Crystal	Method	Remark	Work of separation [J/m²]
rhombohedral RbNdSe2(0001)/cubic Si(111)	ML-r²SCAN+rVV10	this method failed a lab check	0.40
SnSe(010) [Cmcm]/orthorhombic Si2CN4(100)	ML-r²SCAN+rVV10	this method failed a lab check	0.59